Compound & Space group & Theory & Result \\
\hline
Ni4MgPrH4 & Pmn2_1 & ML-DFT (r2SCAN) & C11 187 GPa \\
Sn10RuCa2 & Pbam & ML-DFT (r2SCAN) & C66 26.6 GPa \\
C2H9N4KO3S & P-1 & ML-r2SCAN+rVV10 & elastic anisotropy index Aᵁ 2.57 \\
Y5BaC6 & Cmmm & ML-DFT (r2SCAN) & interband ε2 at 5 eV 5.28 \\
SbPaO4 & I41/amd & ML-r2SCAN shifted to the HSE06 gap & maximum theoretical PV efficiency for a 0.5-micrometer-thick absorber (direct absorption only) 2.0 % \\
Bi2Sc2Se2S3O & P3 & ML-r2SCAN+rVV10 & phonon band centre 189 cm^-1 \\
WNiYO6 & P-31c & ML-r2SCAN+U shifted to the HSE06 gap & index of refraction n for 589 nm light 2.65 \\
TiTa2Ag2C2 & R-3m & ML-DFT (r2SCAN) & volume per atom 14.0 Å^3/atom \\